Rough figures, taken from calculations and perturbed at random.

Method: approximate r2SCAN (Ansatz, on VASP's structure, k points: 4, spin orbit: False); property: ΔE_seg (bulk reference); structure: sample 9 of the Si0.5Ge0.5/amorphous Ti0.50(Si,Ge)0.50 junction with Si replaced by Sn at site 1 of plane 1 (neighbour shell of 1 Ti, 2 Ge and 2 Si); value: about 0.34 eV.
The approximate HSE06+SOC data give the ΔE_seg (bulk reference) for substitutional Sb on Si site 1 (2 Ge and 2 Si neighbors) in layer 1 of the a-Ti0.50(Si,Ge)0.50/Si0.5Ge0.5 interface (sample 11) as about -1.2 eV.
If you need the ΔE_seg (bulk reference) for a substitutional selenium impurity at the amorphous-Mo0.33Si0.67-on-Si contact (sample 1, atomic plane 1, Si site 2, first shell of 2 Mo and 3 Si), approximate HSE06+SOC gives -2.24 eV.
Checked the approximate r2SCAN (VASP, relaxed, force limit: 0.02, k points: 4, spin orbit: False) ΔE_seg (bulk reference) for Sb for Si in plane 3 (site 1, with 4 Si as neighbours) at a contact of amorphous Ni0.50Si0.50 on Si, sample 3 and got about -0.64 eV.
Applied to Se in a void on the film side of the a-Ti0.50Si0.50/Si interface (sample 11, site 1, coordinated by 2 Ti and 4 Si), approximate r2SCAN (VASP, relaxed) gives the ΔE_seg (bulk reference) as -1.6 eV.
The ΔE_seg (bulk reference) obtained with approximate HSE06+SOC for a-Zr0.50Si0.50/Si interface model 3 with P_Si in plane 1 (site 1, 4 Si in the first shell) is -0.69 eV.
Evaluating the ΔE_seg (bulk reference) for arsenic incorporated in the film on the silicon site surrounded by 7 titanium and 1 silicon atoms (site 8) in sample 1 of silicon contacted with amorphous Ti0.50Si0.50 with approximate r2SCAN (VASP, relaxed, force limit: 0.01) gives about -1.09 eV.
With approximate r2SCAN (VASP, relaxed), the ΔE_seg (bulk reference) for the As-on-Ge defect in atomic layer 3 (site 3, next to 3 Ge and 1 Si atoms) of the Si0.5Ge0.5/amorphous Ti0.33(Si,Ge)0.67 junction, sample 3 is -0.18 eV.
